Li2TaO3 [Ama2], (010) surface, from the bulk band edges | ML-DFT-r2SCAN | ionization energy: 2.54 eV
Fr3NaH5F9 [P3], (0001) surface, from the bulk band edges | ML-DFT-r2SCAN | ionization energy: 7.62 eV
Na2Te3Zr [No. 12], (11-1) facet, from the bulk band edges | ML-DFT-HSE06 | ionization energy: 4.90 eV
Gd4S12Si3 [No. 161], (11-20) facet, from the bulk band edges | ML-DFT-HSE06 | ionization energy: 6.97 eV
K4O7SZn2 [No. 216], (110) facet, from the bulk band edges | ML-DFT-r2SCAN | ionization energy: 3.26 eV
GaOPZn [No. 143], (10-10) facet, from the bulk band edges | ML-DFT-HSE06 | ionization energy: 5.32 eV
scandium(III) sulfide [No. 148], (10-11) facet, from the bulk band edges | ML-DFT-HSE06 | ionization energy: 6.42 eV
O8Sr3Ta2 [No. 166], (0001) facet, from the bulk band edges | ML-DFT-r2SCAN | ionization energy: 4.64 eV
MnO7Sc3 [No. 4], (10-1) facet, from the bulk band edges | ML-DFT-HSE06 | ionization energy: 7.26 eV
Mo3NiO9Y2 [No. 147], (0001) facet, from the bulk band edges | ML-DFT-HSE06 | ionization energy: 4.44 eV
MoO6Sn2 [No. 2], (01-1) facet, from the bulk band edges | ML-r²SCAN+U | ionization energy: 6.48 eV
potassium tetrafluoroaurate [No. 140], (110) facet, from the bulk band edges | ML-DFT-HSE06 | ionization energy: 8.91 eV
La2SiO5 [Cmc21], (001) surface, from the bulk band edges | ML-DFT-r2SCAN | ionization energy: 5.14 eV
RbFeV2O7 [P2/c], (210) surface, from the bulk band edges | ML-DFT-HSE06 | ionization energy: 8.47 eV
O7TaY3 [No. 2], (11-2) facet, from the bulk band edges | ML-DFT-r2SCAN | ionization energy: 6.68 eV
Mg45Cd3N32 [R3], (11-20) surface, from the bulk band edges | ML-DFT-r2SCAN | ionization energy: 3.89 eV